{"compound": "AlLaO3", "space_group": "No. 62", "system": "Al_La + La_Al antisite pair, charge: 0", "method": "ML-r2SCAN", "ΔE for site exchange of a nearby atom pair [eV]": 7.72}
{"compound": "InSmO2F2", "space_group": "No. 129", "system": "F_O + O_F antisite pair, charge: 0", "method": "ML-r2SCAN", "ΔE for site exchange of a nearby atom pair [eV]": 0.45}
{"compound": "La6FeAg3Ge9B3", "space_group": "Pbcm", "system": "Ag and Ge on each other's sites, charge: 0", "method": "ML-r2SCAN", "ΔE for site exchange of a nearby atom pair [eV]": 0.50}
{"compound": "ThNiS2", "space_group": "No. 5", "system": "Ni_Th + Th_Ni antisite pair, charge: 0", "method": "ML-r²SCAN+rVV10", "ΔE for site exchange of a nearby atom pair [eV]": 4.58}
{"compound": "CsRb3TlAtO6", "space_group": "P2/c", "system": "Rb and Cs on each other's sites, charge: 0", "method": "ML-r2SCAN", "ΔE for site exchange of a nearby atom pair [eV]": 0.15}
{"compound": "BaB2Sn2", "space_group": "No. 129", "system": "Sn_B + B_Sn antisite pair, charge: 0", "method": "ML-r2SCAN", "ΔE for site exchange of a nearby atom pair [eV]": 2.30}
{"compound": "Zr2Ti2ZnGa3SiNi3", "space_group": "No. 2", "system": "Ni_Si + Si_Ni antisite pair, charge: 0", "method": "ML-r2SCAN", "ΔE for site exchange of a nearby atom pair [eV]": 1.12}
{"compound": "InPtMg6", "space_group": "No. 166", "system": "Pt_Mg + Mg_Pt antisite pair, charge: 0", "method": "ML-r2SCAN", "ΔE for site exchange of a nearby atom pair [eV]": 1.67}
{"compound": "ordered Ge0.5Si0.5C", "space_group": "No. 156", "system": "Si_Ge + Ge_Si antisite pair, charge: 0", "method": "ML-r2SCAN", "ΔE for site exchange of a nearby atom pair [eV]": -0.31}
{"compound": "Sn2NiLa", "space_group": "No. 12", "system": "Ni_Sn + Sn_Ni antisite pair, charge: 0", "method": "ML-r2SCAN", "ΔE for site exchange of a nearby atom pair [eV]": 1.74}
{"compound": "FeCo7", "space_group": "Fm-3m", "system": "Co and Fe on each other's sites, charge: 0", "method": "ML-r2SCAN", "ΔE for site exchange of a nearby atom pair [eV]": -0.02}
{"compound": "Si6As8Se3", "space_group": "P3m1", "system": "As and Se on each other's sites, charge: 0", "method": "ML-r2SCAN", "ΔE for site exchange of a nearby atom pair [eV]": 0.42}
{"compound": "Zn3Au2", "space_group": "No. 63", "system": "Zn_Au + Au_Zn antisite pair, charge: 0", "method": "ML-r2SCAN", "ΔE for site exchange of a nearby atom pair [eV]": 0.31}
{"compound": "ZnGe2P2Au", "space_group": "No. 25", "system": "Au_P + P_Au antisite pair, charge: 0", "method": "ML-r2SCAN", "ΔE for site exchange of a nearby atom pair [eV]": 1.05}
{"compound": "Pt2Ca3Si2", "space_group": "No. 57", "system": "Ca_Pt + Pt_Ca antisite pair, charge: 0", "method": "ML-r2SCAN", "ΔE for site exchange of a nearby atom pair [eV]": 3.02}
{"compound": "Sc2Al2Ag2P4S15", "space_group": "P-1", "system": "Ag and Al on each other's sites, charge: 0", "method": "ML-r2SCAN", "ΔE for site exchange of a nearby atom pair [eV]": 1.26}
{"compound": "ZrLaSi", "space_group": "No. 198", "system": "Zr_Si + Si_Zr antisite pair, charge: 0", "method": "ML-r2SCAN", "ΔE for site exchange of a nearby atom pair [eV]": 2.35}
{"compound": "AlNb2TiB8", "space_group": "No. 191", "system": "B_Al + Al_B antisite pair, charge: 0", "method": "ML-r2SCAN", "ΔE for site exchange of a nearby atom pair [eV]": 4.58}
{"compound": "ZnCaO2", "space_group": "No. 2", "system": "Ca_Zn + Zn_Ca antisite pair, charge: 0", "method": "ML-r2SCAN", "ΔE for site exchange of a nearby atom pair [eV]": 1.09}
{"compound": "cubic WMgSr2O6", "system": "Mg_W + W_Mg antisite pair, charge: 0", "method": "ML-r2SCAN", "ΔE for site exchange of a nearby atom pair [eV]": 3.97}
{"compound": "Sm4Bi2Te3Br4Cl8", "space_group": "Pmm2", "system": "Cl and Te on each other's sites, charge: 0", "method": "ML-r2SCAN", "ΔE for site exchange of a nearby atom pair [eV]": 0.18}
{"compound": "Be3Fr2S4", "space_group": "No. 72", "system": "Fr_Be + Be_Fr antisite pair, charge: 0", "method": "ML-r²SCAN+rVV10", "ΔE for site exchange of a nearby atom pair [eV]": 4.80}
{"compound": "MoAgNi4CoBa3", "space_group": "No. 164", "system": "Mo_Co + Co_Mo antisite pair, charge: 0", "method": "ML-r2SCAN", "ΔE for site exchange of a nearby atom pair [eV]": 1.34}
{"compound": "Mg3Ga2O4", "space_group": "P1", "system": "O and Mg on each other's sites, charge: 0", "method": "ML-r2SCAN", "ΔE for site exchange of a nearby atom pair [eV]": 6.51}